These calculated values have been blurred a little, so none is exact

Crystal & Space group & Case & Theory & Remark & Result \\
\hline
monoclinic ZrO2 & - & Ta at a site normally held by Zr and Si on the Zr sublattice side by side & approximate HSE06 & - & reaction energy gain for Si_Zr(-1) + Ta_Zr(0) → Si_Zr–Ta_Zr(-1) 0.09 eV \\
3C-SiC & F-43m & substitutional N on the C site next to N at a site normally held by C & approximate HSE06 & - & binding energy with the Fermi level at the conduction band's bottom -0.87 eV \\
bixbyite In2O3 & - & substitutional N on the O site next to the Sn-on-In substitution & approximate HSE06 & - & complex binding energy for total charge 0 0.84 eV \\
quartz-type GeO2 & - & F at an O site paired with a Ge vacancy & approximate HSE06 & F_O–v_Ge(+1) can rearrange into a lower defect; F_O–v_Ge can rearrange into a lower defect; v_Ge can rearrange into a lower defect & binding energy evaluated at mid-gap 2.48 eV \\